ML-r²SCAN+D3 predicts that amorphous Al5As4Te91 (remark: a learned potential made the glass) has a ΔEf of 0.1 eV/atom.
ML-DFT-HSE06 gives Fe2InN (P2_1/c) an estimated VBM–CBM gap of 0.0 eV.